Neural-network predictions for real and hypothetical materials (not calculations):

Crystal  Space group  Functional  Effective mass of electrons [mₑ]
K2UFeBr5Cl4  P1  ML-r²SCAN+U  19.3
Pb2PtF6  P-1  ML-DFT-r2SCAN  1.58
ordered Tl4Cd0.5Hg0.5Te3  P63/mcm  ML-r²SCAN+rVV10  0.28
CrTeO4  Pc  ML-r²SCAN+U  1.30
Bi2ZnO4  C2/m  ML-DFT-r2SCAN  0.44
Ag4I3F  Pmn21  ML-r²SCAN+rVV10  0.254
Sr3Co2S6  I4/mmm  ML-r²SCAN, without spin-orbit coupling, over all directions  1.02
BaRaSrIn2O6  P-42m  ML-DFT-r2SCAN  0.30
Na5TlSe4  P21/m  ML-DFT-r2SCAN  0.28
NaLiGe2Cl6  R3  ML-r²SCAN+rVV10  1.40
Ba2CoTeO6  P21/c  ML-r²SCAN+U, without spin-orbit coupling, over all directions  0.46
FrRbSbAsCl12  P3m1  ML-r²SCAN+rVV10  0.96
Y2(CO3)3  I213  ML-DFT-r2SCAN  6.4
MgZrTa2O8  C2/c  ML-DFT-r2SCAN  2.8
Ra2Sr3MnMg2Si4O16  Pm  ML-DFT-r2SCAN  0.45
BeInSi5C2N11  Cc  ML-DFT-r2SCAN  1.07
Sm3MnInS7  P63  ML-DFT-r2SCAN  2.9
P13H12O2  P-1  ML-r²SCAN+rVV10  3.2
H4C7SN3  P1  ML-r²SCAN+rVV10  4.5
Rb14B14RuSe51  C2/c  ML-r²SCAN+rVV10  3.6
Si12H8Br2Ta2O2  P21/c  ML-r²SCAN+rVV10  0.99
C18H12FGeO3  P-1  ML-r²SCAN+rVV10  5.9
AuInS2  Pnma  ML-DFT-r2SCAN  0.37
PbCdI6  P-31c  ML-r²SCAN+rVV10  0.79
Ba8Hf6In6Sb4O39  C2/m  ML-DFT-r2SCAN  0.43
K2CdTiS4  Pca21  ML-DFT-r2SCAN  4.5
Bi2InSbO7  Imma  ML-DFT-r2SCAN  0.63
Li3ScU2N6  C2/m  ML-DFT-r2SCAN  5.7
Ac(CN2)I  P21/m  ML-DFT-r2SCAN  1.20
C12H16O3  P-1  ML-r²SCAN+rVV10  7.9
WZrO5  C2/c  ML-HSE06 with spin-orbit coupling where it matters, over all directions  0.91
Rb2SrTh2MgTl2Te8  P-1  ML-r²SCAN+rVV10  0.95